According to ML-r2SCAN, CuAl3O6 in P-3m1 has a mean electron mass of 6 electron masses.
According to ML-r2SCAN+rVV10, Ge22H20N2O18U2 in C2 has a mean electron mass of 13 electron masses.
According to ML-r2SCAN+rVV10, PbSn3Br8 in R-3m has a mean electron mass of 0.5 electron masses.
According to ML-r2SCAN+rVV10, S12H9IP2 in P-1 has a mean electron mass of 3 electron masses.
At the ML-r2SCAN+rVV10 level, C3H3NO2S2 in P21/c shows a mean electron mass of 4 electron masses.
At the ML-r2SCAN+rVV10 level, Np(BrO3)4 in P42/n shows a mean electron mass of 28 electron masses.
According to ML-r2SCAN+rVV10, Ba2Sb2S5 in Ima2 has a mean electron mass of 0.4 electron masses.
At the ML-r2SCAN+rVV10 level, RbNaCeBr6 in P-31c shows a mean electron mass of 48 electron masses.
According to ML-r2SCAN+rVV10, Ra8Sn9P4W12S35 in R32 has a mean electron mass of 1.2 electron masses.
According to ML-r2SCAN+rVV10, Si7Ge2NO12F9 in Cc has a mean electron mass of 0.7 electron masses.
At the ML-r2SCAN level, LiMnSnS4 in Imma shows a mean electron mass of 0.7 electron masses.
According to ML-r2SCAN, BaZn15S16 in P63mc has a mean electron mass of 0.23 electron masses.
According to ML-r2SCAN, Zr23O4N28 in C2/m has a mean electron mass of 0.8 electron masses.
According to ML-r2SCAN, Ag2HfSiO5 in P212121 has a mean electron mass of 0.5 electron masses.
At the ML-r2SCAN level, CsAgSiF6 in P312 shows a mean electron mass of 0.7 electron masses.
At the ML-r2SCAN+U level, Fe2Ti8O19 in I-4 shows a mean electron mass of 11 electron masses.
According to ML-r2SCAN+rVV10, Cs2CdSe2 in Ibam has a mean electron mass of 0.27 electron masses.
At the ML-r2SCAN level, In2Sn3S7 in P21/m shows a mean electron mass of 0.5 electron masses.
At the ML-r2SCAN level, Sr4ScSbO8 in Cmmm shows a mean electron mass of 0.5 electron masses.
According to ML-r2SCAN, FeSi3S in Pm-3m has a mean electron mass of 0.6 electron masses.
At the ML-r2SCAN level, LaCrSbO6 in Cc shows a mean electron mass of 16 electron masses.
According to ML-r2SCAN+rVV10, Ga4Se3Te in P63mc has a mean electron mass of 0.3 electron masses.
According to ML-r2SCAN, Ba2Zn2BrF7 in P21 has a mean electron mass of 0.5 electron masses.
According to ML-r2SCAN+rVV10, K2Sc2ZrTe6 in C2/c has a mean electron mass of 0.8 electron masses.